Output of a DFT surrogate (not calculations):

Calculations on MgMn2V2O8 (magnesium manganese vanadium oxide) (space group Amm2) with ML-r2SCAN+U+rVV10 yield a largest atomic moment of 4.2 μB.